## YGe<sub>2</sub> (space group I4<sub>1</sub>/amd), (100) surface plane
an ML model of the study of adsorption in HSE06+D4 (starting from r2SCAN's structures) results
hydrogen adsorption energy E<sub>ads</sub> at the HSE06-D4 level: 0.02 eV

## Mg2Rh3P (space group P4132), (110) surface
an ML model of the study of adsorption in HSE06+D4 (starting from r2SCAN's structures) results
energy of adsorption of CO from the D4-corrected HSE06 hybrid functional: -2.24 eV

## ScTiSb (space group P63/mmc), (10-12) surface
an ML model of the study of adsorption in HSE06 (starting from r2SCAN's structures) results
H adsorption energy (HSE06): -1.32 eV

## CuBS (space group Pnma), (100) surface
ML-RPBE results
hydrogen adsorption energy calculated with the RPBE functional: 0.55 eV